Estimated by a model fitted to DFT

| formula | symmetry | system | functional | remark | result |
|---|---|---|---|---|---|
| 4H-silicon carbide | - | fluorine–nitrogen complex (Fᵢ–Nᵢ) | ML-estimated HSE06 | - | binding energy (positive if they attract) (F_i(-1) + N_i(-1) → F_i–N_i(-2)) 0.45 eV |
| theta-alumina | - | carbon–indium complex (C_O–In_Al) | estimated HSE06 | - | binding energy (positive if they attract) (between neutral defects) 0.18 eV |
| germanium-I | - | complex formed by bromine on a lattice site and a vanadium interstitial defect | estimated HSE06 | - | binding energy (positive if they attract) (Br_Ge(0) + vanadium_i(0) → Br_Ge–vanadium_i(0)) 1.4 eV |
| monoclinic hafnium oxide | P2₁/c | complex formed by substitutional titanium on the hafnium site and a vanadium interstitial defect | estimated HSE06 | - | binding energy (positive if they attract) (Fermi level at mid-gap) 0.43 eV |
| alpha-quartz silica | - | calcium–oxygen complex (Ca_Si–Oᵢ) | surrogate HSE06 | - | binding energy (positive if they attract) (between neutral defects) 2.58 eV |
| α-quartz germanium dioxide | - | aluminum–chlorine complex (Al_Ge–Cl_O) | ML-predicted HSE06 | shallow levels aren't counted | transition level above valence band (+2/+1) 0.09 eV |
| diamond cubic silicon | - | silver–lithium complex (Ag_Si–Liᵢ) | estimated HSE06 | - | binding energy (positive if they attract) (Ag_Si(-2) + Li_i(+1) → Ag_Si–Li_i(-1)) 1.2 eV |
| β-Ga2O3 | C2/m | N on O's site next to Y on Ga's site | ML-HSE06 | shallow levels aren't counted | transition level above valence band (+2/+1) 1.1 eV |
| C | Fd-3m | vacancy of C next to interstitial N | estimated HSE06 | shallow levels aren't counted | transition level above valence band (+1/0) 1.21 eV |
| hexagonal lanthanum oxide | P3̄m1 | titanium–vacancy complex (Ti_La–Va_La) | surrogate HSE06 | shallow levels aren't counted | transition level above valence band (-3/-4) 4.8 eV |
| zinc-blende SiGe | - | platinum–selenium complex (Pt_Ge–Se_Si), ordered alloy | ML-estimated HSE06 | - | binding energy (positive if they attract) (between neutral defects) 1.64 eV |
| Cu2O | Pn-3m | Sr on Cu's site next to interstitial Cr | estimated HSE06 | shallow levels aren't counted | transition level above valence band (+2/+1) 0.8 eV |